TlUO2(NO3)3 [R-3c]
functional: ML-r2SCAN meta-GGA
static permittivity: 7